Estimates, from a fitted model

Columns: ML-estimated Debye temperature θ_D [K]; ML-estimated atomic volume [Å³]
B8Ir7Ru6, 363 11.1
HfCoGe0.3Si0.7, 364 14.7
FePd2Se2 (iron palladium selenide), 220 16.7
Sc2SnO (scandium tin oxide), 370 17.6
Ca4Eu4Mn3PtO15, 380 13.0
hexagonal Ga-Ni-Pd compound Ga2NiPd (space group P63/mmc, no. 194), 317 13.7
Nb20H10CoN12, 498 10.4
BiFeSeO, 204 18.6
Nb2CeSi2C, 411 16.7
Y0.196Ho0.784Bi0.81Te1.21, 184 30
LiZn2Bi4, 135 27
Cu2Bi2LuSe2O4, 227 16.5
Li0.3Rb0.2Ta0.8Se2, 163 24
In-Pb-Ir compound InPbIr, 189 21
SrCu2SnSe4, 218 25
BaNi4Sb12 (barium nickel antimonide), 257 24